Machine-learning estimates, not calculations

ML-estimated r2SCAN+rVV10 run on Pm-3m NdCd(110)/Pnnm InS(010) junction (remark: this method failed a lab check: work of separation) finished: W_sep = 2 J/m²
ML-estimated r2SCAN+rVV10 run on Pbcn V2C(111)/F-43m ZnTe(110) junction (remark: this method failed a lab check: work of separation) finished: W_sep = 2 J/m²
ML-estimated r2SCAN+rVV10 run on P4/nmm HfSiS(001) on P-1 HfZrO4(001) [baddeleyite (001)] (remark: this method failed a lab check: work of separation) finished: W_sep = 2.1 J/m²
ML-estimated r2SCAN+rVV10 run on Pm-3m CuAu3(110)/R-3m PtCoO2(01-12) junction finished: W_sep = 1.7 J/m²
ML-estimated r2SCAN+rVV10 run on Pnma Ir2Si(010) on Im-3m Mo(110) finished: W_sep = 5.8 J/m²
ML-estimated r2SCAN+rVV10 run on P21/m TaSe3(001)/P42/mnm Bi2MgO6(110) junction (remark: this method failed a lab check: work of separation) finished: W_sep = 1.1 J/m²
ML-estimated r2SCAN+rVV10 run on I-43d Th3P4(110)/Pnnm FeSe2(010) junction finished: W_sep = 1.3 J/m²
ML-estimated r2SCAN+rVV10 run on C2/m Ta2Te3(20-1) on I4/mmm VNi3(101) finished: W_sep = 1.8 J/m²
ML-estimated r2SCAN+rVV10 run on Fm-3m Au(111) on P21/c HfO2(10-1) (remark: this method failed a lab check: work of separation) finished: W_sep = 0.9 J/m²
ML-estimated r2SCAN+rVV10 run on Fm-3m Pt(110)/Cmcm InI(001) junction (remark: this method failed a lab check: work of separation) finished: W_sep = 1.8 J/m²
ML-estimated r2SCAN+rVV10 run on P41212 SiO2(100)/Pm-3m KZnF3(110) junction finished: W_sep = 2.2 J/m²
ML-estimated r2SCAN+rVV10 run on Cmcm FeAl6(001)/R-3m Ti5Al2C3(0001) junction finished: W_sep = 3.8 J/m²
ML-estimated r2SCAN+rVV10 run on Fddd Sc2Te3(001) on Im-3 IrP3(110) finished: W_sep = 1.5 J/m²
ML-estimated r2SCAN+rVV10 run on Ca(001) coating on C-terminated antiperovskite-structured Ti3AlC(111) (remark: this method has passed no lab check, and failed one on pairs that react) finished: W_sep = 2.3 J/m²
ML-estimated r2SCAN+rVV10 run on P63/m AcCl3(10-10) on P-3c1 Mg4Ta2O9(0001) finished: W_sep = 0.3 J/m²
ML-estimated r2SCAN+rVV10 run on P-3m1 ThCu2P2(10-11)/I-42d AgInTe2(110) junction finished: W_sep = 0.6 J/m²